Calculated results with some random noise added

Within approximate hybrid DFT (HSE06), Si on Hf's site next to W on Hf's site in monoclinic HfO2 [P21/c] is found to have a (2+/3+) thermodynamic transition level above the valence band edge of 0.08 eV.